These calculated values have been blurred a little, so none is exact.

[approximate HSE06] The ε(3+/+) − E_v for a nearest-neighbor Hf_Y–N_O pair in bixbyite yttrium oxide is about 1.07 eV.
Within the approximate PBE0 approximation, the ε(2+/+) − E_v for Zr on Y's site next to interstitial O in cubic Y2O3 (Ia-3) takes the value about 0.5 eV.
The ε(+/0) − E_v that approximate HSE06 assigns to the point defect C_N in Si2N2O (disilicon dinitride oxide) (Cmc2_1) is 0.22 eV.
Applied to a nearest-neighbor Cl_O–N_O pair in β-gallium oxide, approximate HSE06 gives the ε(+/0) − E_v as 1.6 eV.
The approximate PBE0 result for the ε(+/0) − E_v of a nearest-neighbor C_O–Na_i pair in alpha-quartz silica (P3_221) (remark: C_O–Na_i(+1) is lower with its parts further apart) is about 4.1 eV.
With approximate r2SCAN, the ε(+/−) − E_v for C on O's site next to Sr on Hf's site in monoclinic HfO2 (P21/c) (remark: the host may rearrange around C_O–Sr_Hf(+1)) is 3.15 eV.
The approximate HSE06 ε(2+/+) − E_v for a vacancy of O next to a vacancy of Zn in wurtzite ZnO (P63mc) is 0.11 eV.
For the ε(7+/5+) − E_v of a nearest-neighbor C_O–Ge_Al pair in alpha-alumina (remark: C_O–Ge_Al(+7) can rearrange into a lower defect; C_O–Ge_Al(+7) is lower with its parts further apart; C_O–Ge_Al(+7) may not be converged; C_O–Ge_Al(+5) may not be converged; the host may rearrange around C_O–Ge_Al(+7)), approximate HSE06 yields 0.80 eV.
The approximate HSE06 prediction for the ε(7+/5+) − E_v of a nearest-neighbor S_O–Si_Ga pair in beta-gallium oxide (C2/m) (remark: S_O–Si_Ga(+7) may not be converged; S_O–Si_Ga(+5) has rearranged away from the named sites; S_O–Si_Ga(+5) may not be converged; the host may rearrange around S_O–Si_Ga(+5); the host may rearrange around S_O–Si_Ga(+7)) is 0.3 eV.
With approximate HSE06, the ε(+/0) − E_v for a nearest-neighbor F_O–Ga_Hf pair in ordered Hf0.5Zr0.5O2 (Pc, atomically ordered alloy) is 0.6 eV.
Our approximate HSE06 estimate of the ε(2−/3−) − E_v for a nearest-neighbor C_N–V_B pair in cubic boron nitride (remark: C_N–v_B(-3) may not be converged; C_N–v_B can rearrange into a lower defect) is 4.67 eV.
Method: approximate PBE0; property: ε(2−/3−) − E_v; structure: a nearest-neighbor Ge_Y–N_O pair in bixbyite yttrium oxide (remark: some electrons of Ge_Y–N_O(-3) may be the host's own); value: about 6.25 eV.
In approximate r2SCAN, the ε(2+/+) − E_v associated with a nearest-neighbor F_N–Mn_Ga pair in GaN (gallium nitride) is about 0.45 eV.
Evaluating the ε(4+/2+) − E_v for a vacancy of O next to a vacancy of O in θ-Al2O3 (C2/m) (remark: v_O–v_O(+4) has rearranged away from the named sites; v_O–v_O(+4) may not be converged) with approximate r2SCAN gives about 1.47 eV.
The table lists the approximate PBE0 ε(+/0) − E_v for Ge on Al's site next to a vacancy of O in α-Al2O3 (R-3c) (remark: Ge_Al–v_O can rearrange into a lower defect) as 6.0 eV.
Estimated ε(4+/2+) − E_v for Cl on O's site next to Y on Zr's site in monoclinic ZrO2 (P21/c) (remark: the host may rearrange around Cl_O–Y_Zr(+2)) (approximate HSE06): about 0.02 eV.
The approximate r2SCAN prediction for the ε(0/2−) − E_v of Ga on In's site next to interstitial O in bixbyite In2O3 (Ia-3) (remark: Ga_In–O_i(-2) is lower with its parts further apart; at or just beyond a band edge in HSE06) is 1.68 eV.
Q: What is the approximate r2SCAN ε(−/3−) − E_v for La on Al's site next to a vacancy of Al in alpha-Al2O3 (R-3c) (remark: La_Al–v_Al(-3) may not be converged; La_Al–v_Al can rearrange into a lower defect)? A: 1.72 eV.
